Predictions of a model fitted to DFT (not first-principles results):

With ML-DFT-r2SCAN, we obtain for Mg<sub>3</sub>Au/HfO<sub>2</sub> (remark: a learned potential made the glass) a unrelaxed work of separation of 1.98 J/m².
With ML-DFT-r2SCAN, we obtain for SrPdO2 (C2/m) an electronic permittivity by r2SCAN of 5.11.
With ML-DFT-r2SCAN, we obtain for the (11-20) surface of BaSn5 (P6/mmm) a surface energy of 0.38 J/m².
With ML-DFT-PBEsol, we obtain for VBiAsO (P4/nmm) a resistivity at 300 K of 50 μΩ cm.